According to ML-PBEsol, a (011)-oriented PtPd2Ti2 surface (Cmcm, No. 63) has a surface energy σ of 2.08 J/m².

At the ML-r²SCAN with HSE06's shift level, a-As37Te47Se16 (remark: a learned potential made the glass; this method failed a lab check) shows a predicted optical gap E_opt from Tauc extrapolation of 0.81 eV.

At the ML-r²SCAN+rVV10 level, amorphous Ta64Al23Hf13 oxide (remark: a learned potential made the glass) shows a density of 7.08 g/cm³.

At the ML-r²SCAN+rVV10 with HSE06 band edges level, Pnma MgB4(101) with a Fm-3m VN(100) overlayer (remark: this method failed a lab check) shows an n-type Schottky barrier height of 0.90 eV.

According to ML-r²SCAN+rVV10, C11H17ClPt (P-1, No. 2) has an electron effective mass of 5.1 m0.

According to ML-r2SCAN, a single zinc impurity atom in zirconium (P6/mmm, No. 191) has a solution energy relative to the elemental solute of -0.12 eV.

At the ML-r2SCAN level, Ni2GeTeF8 (P43212, No. 96) shows a predicted E_gap of 1.12 eV.

According to an ML model of a learned potential, a-(Al2O3)0.342(SiO2)0.604(TiO2)0.054 has a density of 2.52 g/cm³.

At the ML-r²SCAN+rVV10 with HSE06 band edges level, a R-3c AlF3(01-12)/I41/a BaWO4(112) stack shows a ΔEv (AlF3 relative to BaWO4) of -2.94 eV.

According to ML-r²SCAN+rVV10, a-Li18S82 (remark: a learned potential made the glass) has a density of 2.30 g/cm³.

According to ML-HSE06, ordered K0.5Li0.5NbO2 (P-3m1, No. 164) has a predicted E_gap of 2.26 eV.

According to ML-r2SCAN, Ga2AsSb(001) with a ZrW2 overlayer has an interface energy of 0.26 J/m².

At the ML-r²SCAN+rVV10 level, In2BaP2 (P2/m, No. 10) (temperature: 300 K) shows an isotope-pure lattice thermal conductivity (LTC) of 4.2 W/m-K.

At the ML-HSE06 level, AgRhBa2N (I4/mmm, No. 139) shows a predicted E_gap of 0.00 eV.

At the ML-r2SCAN level, a (010)-oriented BiMgO4 surface (P2/c, No. 13) (from the bulk band edges) shows a valence band maximum below the vacuum level of 7.11 eV.

At the ML-r2SCAN level, amorphous Si84Sr16 oxynitride with 7% N (remark: a learned potential made the glass) shows a ΔEf of -2.82 eV atom⁻¹.

At the ML-r2SCAN level, TlZr2ScB5 (R-3m, No. 166) shows a ΔEf of -0.85 eV atom⁻¹.

According to an ML model of a learned potential, a-(SiO2)0.93(Y2O3)0.07 has a density of 2.52 g/cm³.

At the ML-r2SCAN level, Rh2BiTe3 (P-6m2, No. 187) shows a G of 36.0 GPa.

At the ML-r2SCAN level, TiSe (R-3) shows a predicted E_gap of 0.00 eV.

According to ML-r²SCAN with HSE06 band edges, 4H-SiC(000-1) with a PdGa5 overlayer (remark: this method failed a lab check) has an n-type Schottky barrier height of 2.48 eV.

According to ML-r2SCAN, NbYAs2 (C2/m) has a plasma energy ħω_p of 2.39 eV.

At the ML-r²SCAN+rVV10 level, Gd2HgS4 (I-42d) shows a ΔEf of -1.70 eV atom⁻¹.

According to ML-HSE06 with spin–orbit coupling, the interface of Zn0.9375Mg0.0625S0.25Se0.625Te0.125 with Zn0.875Cd0.125Se, pseudomorphic on In0.25Al0.25Ga0.5As0.3125P0.6875(001) (remark: this method failed a lab check) has a ΔEv (Zn0.9375Mg0.0625S0.25Se0.625Te0.125 relative to Zn0.875Cd0.125Se) of 0.09 eV.